Surrogate-model predictions

body-centered tetragonal In(110) covered by C49 ZrSi2(010) | ML-predicted r2SCAN+rVV10 | ideal work of separation (W_sep) 1.95 J/m2